Ge$_{11}$H$_{17}$Cl$_{3}$O$_{4}$ (P2/m, #10) by ML-r2SCAN+rVV10 → formation enthalpy -0.41 eV/atom